Note: every value here is a machine-learned estimate of the named method's result; none was calculated or measured. Some random noise has been added.

[ML-HSE06] The E_b (neutral pair from neutral constituents, isolated defects minus complex) for Bi on Sn's site next to interstitial Au in rutile SnO2 (P42/mnm) is 1.4 eV.
For a system consisting of a layer of Cr (110) on a substrate of La2O3 (0001) (A-type sesquioxide structure) with 9.4 atoms/nm² of nitrogen sandwiched between them (remark: this method failed a lab check: a work of adhesion's change between two substrates), the ML-r2SCAN+rVV10 relaxed adhesion energy (work per area to split the interface, minimized over which surface keeps the impurity) is 1.3 J/m^2.
This section concerns Pd (001) on NbN (001) (rock salt structure) with 1.1e15 oxygen atoms per square centimetre between them (remark: this method has passed no lab check, and failed one on pairs that react), whose relaxed work of separation (impurity left on the energetically preferred surface) in ML-r2SCAN+rVV10 is 1.30 J/m^2.
The E_b (energy cost of separating the pair) for neutral defects for the Hf_i–Cd_Ge complex in zinc-blende Si0.5Ge0.5 (compositionally ordered alloy), according to ML-HSE06, is 2.17 eV.
The ML-HSE06 functional places the pairing energy for neutral pair from neutral constituents (energy released on pairing) for a Zr_i-O_Ge pair in zinc-blende Si0.5Ge0.5 (ordered mixed crystal) at 2.75 eV.
Here the interfacial dopant segregation energy for interstitial oxygen at the interface of Si (001) with an overlayer of Co (remark: an idealized interface) is given by ML-r²SCAN as about -0.71 eV.
